At the ML-r2SCAN level, SrMo4N2 (Cmmm) shows a ħω_p (r²SCAN) of 3.9 eV.
According to ML-r2SCAN, Ca6Hg2N (Fm-3m) has a plasma frequency of 3.3 eV.
At the ML-r2SCAN level, Ba2Co3Sn3Pt8Au2Se2 (Amm2) shows a plasma frequency of 2.3 eV.
At the ML-r2SCAN level, Ti7SnN8 (Fddd) shows a plasma frequency of 4.2 eV.
According to ML-r2SCAN, Li2MgGa3Cu2Pt (Pmmn) has a plasma frequency of 6.2 eV.
According to ML-r2SCAN, La2PaRh2 (P4/mbm) has a plasma frequency of 2.8 eV.
According to ML-r2SCAN, YOs2Ge2 (I4/mmm) has a plasma frequency of 4.5 eV.
At the ML-r2SCAN level, Ba2Al4ZnCoSn2 (P-1) shows a plasma frequency of 2.6 eV.
At the ML-r2SCAN level, Pd5Sb2 (C2/m) shows a plasma frequency of 4.5 eV.
According to ML-r2SCAN, Mg2Sc2AlSiIr2 (P1) has a plasma frequency of 2.8 eV.
According to ML-r2SCAN, FeRhIr3 (P-1) has a plasma frequency of 3.2 eV.
At the ML-r2SCAN level, Ir3ZnGa2 (P4/mmm) shows a plasma frequency of 5.8 eV.
According to ML-r2SCAN, GdHfAl10 (Pmmm) has a plasma frequency of 4.5 eV.
At the ML-r2SCAN level, Sc2Pt2Zn (Immm) shows a plasma frequency of 4.4 eV.
According to ML-r2SCAN, BaMnAgAs2 (I-4m2) has a plasma frequency of 2.9 eV.
According to ML-r2SCAN, Hf6TaAsW2N8 (P-4m2) has a plasma frequency of 4.4 eV.
At the ML-r2SCAN+rVV10 level, Mg2GeTe4 (Fd-3m) shows a plasma frequency of 1.3 eV.
At the ML-r2SCAN level, WRuP (P222) shows a plasma frequency of 1.8 eV.
At the ML-r2SCAN level, Ni3GaB2 (C2/m) shows a plasma frequency of 3.5 eV.
According to ML-r2SCAN+rVV10, As8ZnTe4S3 (R-3m) has a plasma frequency of 1.3 eV.
At the ML-r2SCAN level, Ba2Ag4In3Sn (P-4m2) shows a plasma frequency of 4.1 eV.
According to ML-r2SCAN, CaMg4PtSr9 (I4mm) has a ħω_p (r²SCAN) of 2.6 eV.
At the ML-r2SCAN level, Ta4Ge2C3 (P-3m1) shows a plasma frequency of 4.8 eV.
According to ML-r2SCAN, Ca5Pd2Sn (I4/mcm) has a plasma frequency of 2.3 eV.
According to ML-r2SCAN, ZrCoPtIn (F-43m) has a plasma frequency of 2.5 eV.
According to ML-r2SCAN, Nb3TlTe3 (P63/m) has a plasma frequency of 1.4 eV.
At the ML-r2SCAN level, Sc3Ti3CoAs2 (P-62m) shows a plasma frequency of 2.1 eV.
According to ML-r2SCAN, Ir2AgSn (Fm-3m) has a plasma frequency of 6.0 eV.
At the ML-r2SCAN level, Sr2AuAl6 (P-3m1) shows a plasma frequency of 4.6 eV.
At the ML-r2SCAN level, Th2AlCo3NiGe3 (P-4m2) shows a plasma frequency of 2.9 eV.
At the ML-r2SCAN level, Sc6Mg23Mo (Fm-3m) shows a plasma frequency of 2.4 eV.
At the ML-r2SCAN level, Ag2SbS3 (C222) shows a plasma frequency of 2.0 eV.